Output of a DFT surrogate for materials that may not exist

When glassy 87TiO2·13ZrO2 is calculated with ML-r²SCAN (remark: a learned potential made the glass), the low-frequency dielectric constant is 31.2.
We ran an ML model of a learned potential on glassy 25.8Al2O3-50.3MgO-23.9SiO2 (mol%) and found that its dens. is 2.77 g/cm3.
We ran ML-r²SCAN on the (110) facet of Ba-Pd-Pt compound Ba8Pd3Pt in Cm and found that its work function φ is 2.30 eV.
When glassy Ge26As32Te30Se12 is calculated with ML-r²SCAN+D3 (remark: a learned potential made the glass), the estimated band gap excluding tail states is 1.12 eV.
When AgGa5As2P2Se14 in P-1 is calculated with ML-r²SCAN (remark: without LO-TO splitting), the maximum zone-center phonon frequency (no LO-TO splitting) is 396 cm^-1.
When H12Pd2C9S2N6O6 in P1 is calculated with ML-r²SCAN+rVV10, the conduction-band effective mass is 4.6 mₑ.
When the (51-2) facet of La-Sc-Ga compound LaSc3Ga2 in C2/m is calculated with ML-r²SCAN, the surface formation energy is 1.16 J m-2.
We ran ML-r²SCAN+rVV10 on P63/mmc Ti2GaN(10-10) on P6/mmm YSi2(10-10) (remark: this method failed a lab check) and found that its work of separation W_sep is 1.64 J m-2.
We ran ML-r²SCAN on Ta6RhSn in Pm-3 and found that its plasma energy ħω_p is 3.16 eV.
We ran ML-r²SCAN+rVV10 with HSE06 band edges on potassium tetrafluoroaluminate (001) deposited on lanthanum oxyselenide (0001), coincidence cell 2 and found that its valence band offset of KAlF4 with respect to La2O2Se is -3.78 eV.
When glassy Ge33Sb14Te45Se8 is calculated with an ML model of a learned potential, the dens. is 5.53 g/cm3.
We ran ML-r²SCAN with HSE06 band edges on LaPd5 on ZnO(10-10) (remark: this method failed a lab check) and found that its Ec − EF at the interface is -0.22 eV.
We ran ML-r²SCAN+U on nickel niobium oxide (Ni3NbO6) in P21/c (at 300 kelvin) and found that its κ_lat without phonon-isotope scattering is 4.3 W/mK.
We ran ML-GGA-PBEsol on tantalum boride (TaB3) in C2/c and found that its heat of formation is -0.51 eV/atom.
When CsHf8Ta8C8P4Bi8 in P-6m2 is calculated with ML-r²SCAN, the heat of formation is -0.76 eV/atom.
We ran ML-r²SCAN on Zr3Fe/hafnium oxide (remark: a learned potential made the glass; this method failed a lab check) and found that its effective work function (EWF) is 3.49 eV.
When C18H28N4O2S2Si in P-1 is calculated with ML-r²SCAN+rVV10, the estimated electronic band gap is 3.01 eV.
We ran ML-r²SCAN on the (11-20) facet of radium gallium oxide (RaGa2O4) in P63 and found that its VBM depth below vacuum is 5.23 eV.
When glassy Ta26Ge33Se41 is calculated with ML-r²SCAN with HSE06's shift (remark: a learned potential made the glass; this method failed a lab check), the estimated Tauc-plot optical bandgap is 1.63 eV.
When amorphous Ge27Te13Se60 is calculated with an ML model of a learned potential, the dens. is 4.18 g/cm3.
When the Sr-Al-Au-Pd compound SrAlAu2Pd2 in P-3m1 is calculated with ML-r²SCAN, the plasma energy ħω_p is 5.55 eV.
We ran ML-r²SCAN on gadolinium zirconium boride (Gd2Zr3B10) in P6/mmm and found that its shear modulus is 194 GPa.
When GaOs on amorphous HfSiO4 with 2 O/nm² between them is calculated with ML-r²SCAN (remark: a learned potential made the glass), the unrelaxed W_sep is 1.00 J m-2.
We ran ML-r²SCAN+rVV10 on Ta6S(10-1)/Ni3Ge(111) (remark: this method failed a lab check) and found that its work of separation W_sep is 3.96 J m-2.